Estimates for ideal, clean interfaces

With ML-estimated r2SCAN+rVV10, we obtain for TlBr(110) with an orthorhombic CsPbBr3(010) overlayer a work of separation of 0.37 J/m^2.

Calculations on CaO(100) with a RbDyO2(10-11) overlayer with ML-estimated r2SCAN+rVV10 yield a work of separation of 0.47 J/m^2.

With ML-estimated r2SCAN+rVV10, we obtain for P63mc GaN(0001)B on Fd-3m C(111) a work of separation of 5.17 J/m^2.

Calculations on Rb2S(110) with an AlB2(0001) overlayer with ML-estimated r2SCAN+rVV10 (remark: this method failed a lab check: work of separation) yield a work of separation of 0.93 J/m^2.